Estimates for ideal, clean interfaces

We ran surrogate r2SCAN+rVV10 on orthorhombic Ca3Ti2O7(100) grown on cubic TlCl(100) and found that its work of separation is 0.41 J/m2.
When Immm Ti3B4(001) on P4/mbm Hf3Si2(100) is calculated with surrogate r2SCAN+rVV10, the work of separation is 3.6 J/m2.
We ran surrogate r2SCAN+rVV10 on hexagonal Co(0001) grown on hexagonal Cr2AlC(10-10) and found that its work of separation is 2.63 J/m2.
We ran surrogate r2SCAN+rVV10 on rhombohedral Mo3Te4(10-11) grown on cubic LaPb3(100) and found that its work of separation is 1.35 J/m2.
When orthorhombic YCuS2(101) grown on tetragonal SnO(001) is calculated with surrogate r2SCAN+rVV10, the work of separation is 0.52 J/m2.
We ran surrogate r2SCAN+rVV10 on P-3m1 Ni2In3(01-11) on Cc Cu2GeSe3(010) (remark: this method failed a lab check: work of separation) and found that its work of separation is 1.2 J/m2.
When the Ta3N5(011)–Cr(110) interface is calculated with surrogate r2SCAN+rVV10 (remark: this method failed its lab check), the work of separation is 2.5 J/m2.
When tetragonal TaP(103) grown on hexagonal Zr5Al3C(10-11) is calculated with surrogate r2SCAN+rVV10, the work of separation is 3.19 J/m2.
We ran surrogate r2SCAN+rVV10 on P-3c1 Mg4Nb2O9(0001) on R-3m GeSb2Te4(0001) and found that its work of separation is 0.5 J/m2.
When Cmcm TaB(111) on P-3m1 CaMg2Bi2(10-11) is calculated with surrogate r2SCAN+rVV10 (remark: this method failed a lab check: work of separation), the work of separation is 1.64 J/m2.
We ran surrogate r2SCAN+rVV10 on SiC(110) [F-43m] grown on tetragonal Sr4P2O(101) and found that its work of separation is 1.21 J/m2.
When the Si-terminated Ti3SiC2(0001)–Ru(0001) interface is calculated with surrogate r2SCAN+rVV10 (remark: this method has passed no lab check, and failed one on pairs that react), the work of separation is 5.06 J/m2.